Machine-learning estimates, not calculations

orthorhombic SrV2O6(001)/zinc-blende AlSb(110); surrogate r²SCAN+rVV10; ideal work of separation 0.6 J/m²
I4/mcm V5Si3(100) on Im-3m Nb(100); surrogate r²SCAN+rVV10; ideal work of separation 5.4 J/m²
I4/mmm NbGa3(101) on Pm-3m TbZn(100); surrogate r²SCAN+rVV10; ideal work of separation 3.2 J/m²
hexagonal NbN(10-10)/trirutile MgTa2O6(100); surrogate r²SCAN+rVV10 (remark: this method failed a lab check: work of separation); ideal work of separation 0.6 J/m²
cubic Fe(110)/hexagonal Hf5Al3N(10-11); surrogate r²SCAN+rVV10; ideal work of separation 3.7 J/m²
rhombohedral MgTiO3(10-14)/cubic SrF2(111); surrogate r²SCAN+rVV10; ideal work of separation 1 J/m²
P4/nmm BiOI(001) on I-4 Cu2ZnSnS4(100); surrogate r²SCAN+rVV10; ideal work of separation 0.2 J/m²
Cmcm HfTe5(010) on P-3m1 CaZn2P2(0001); surrogate r²SCAN+rVV10 (remark: this method failed a lab check: work of separation); ideal work of separation 0.3 J/m²